Crystal & Symmetry & Theory & Result \\
\hline
Y3FeSi3 & Cmcm & ML-DFT-r2SCAN & plasma frequency 1.74 eV \\
tetragonal Ba2Sr2Cu & P4/mmm & ML-DFT-r2SCAN & plasma frequency 2.37 eV \\
Fe4Co21Cu3W4 & P4/nmm & ML-DFT-r2SCAN & plasma frequency 3.18 eV \\
orthorhombic YRhPt & Imma & ML-DFT-r2SCAN & plasma frequency 4.20 eV \\
tetragonal Ca2As4Ga3Ge & P-4m2 & ML-DFT-r2SCAN & plasma frequency 4.32 eV \\
rhombohedral YMn2S2 & R-3m & ML-DFT-r2SCAN & plasma frequency 2.34 eV \\
cubic HoHg3 & Pm-3m & ML-DFT-r2SCAN & plasma frequency 6.38 eV \\
orthorhombic Sr3CaMg9Al11Bi24 & Amm2 & ML-DFT-r2SCAN & plasma frequency 2.92 eV \\
MnGa24Cu24As3Pd5 & Cm & ML-DFT-r2SCAN & plasma frequency 3.95 eV \\
orthorhombic Hf6Fe5Ni & Immm & ML-DFT-r2SCAN & plasma frequency 3.71 eV \\
monoclinic Pt2Sb5 & C2/c & ML-r2SCAN+rVV10 & plasma frequency 3.11 eV \\
orthorhombic ScCoMg3 & P212121 & ML-DFT-r2SCAN & plasma frequency 2.28 eV \\
cubic VRuPtZn & F-43m & ML-DFT-r2SCAN & plasma frequency 3.07 eV \\
monoclinic Zn2InCu6 & C2/m & ML-DFT-r2SCAN & plasma frequency 7.98 eV \\
rhombohedral Co4GaGe2 & R-3m & ML-DFT-r2SCAN & plasma frequency 4.07 eV \\
monoclinic Mn4Zn3InNi3Pd & P21/m & ML-DFT-r2SCAN & plasma frequency 3.81 eV \\
cubic ScRh4In6 & Fm-3m & ML-DFT-r2SCAN & plasma frequency 3.53 eV \\
rhombohedral Y5Hf3V2P10 & R-3m & ML-DFT-r2SCAN & plasma frequency 2.31 eV \\
tetragonal CrPt6RhAu & P4mm & ML-DFT-r2SCAN & plasma frequency 4.79 eV \\
tetragonal BaPt2Zn2 & I4/mmm & ML-DFT-r2SCAN & plasma frequency 4.11 eV \\
Pt2Pd2Sn3 & Cmcm & ML-DFT-r2SCAN & plasma frequency 4.64 eV \\
Hf5Ta5Zn6Ag4 & P-1 & ML-DFT-r2SCAN & plasma frequency 2.75 eV \\
Hf4MnSn5 & P4/mmm & ML-DFT-r2SCAN & plasma frequency 4.22 eV \\
Cu4Au2Te & P4/nmm & ML-DFT-r2SCAN & plasma frequency 5.10 eV \\
Hf2Zr3Al & Pmc21 & ML-DFT-r2SCAN & plasma frequency 2.54 eV \\
rhombohedral Ca6CoRh2Zn & R3 & ML-DFT-r2SCAN & plasma frequency 2.11 eV \\
ScIr7Ni5 & Imm2 & ML-DFT-r2SCAN & plasma frequency 3.02 eV \\
monoclinic Sr3Ga4In2 & C2/m & ML-DFT-r2SCAN & plasma frequency 2.92 eV \\
hexagonal TbRh3Be2 & P6/mmm & ML-DFT-r2SCAN & plasma frequency 4.91 eV \\
HfMn4Al & F-43m & ML-DFT-r2SCAN & plasma frequency 2.09 eV \\
Sr2IrZn & P-6m2 & ML-DFT-r2SCAN & Drude plasma frequency calculated with r2SCAN 3.63 eV \\
TePt3S8 & C2/m & ML-r2SCAN+rVV10 & plasma frequency 1.12 eV \\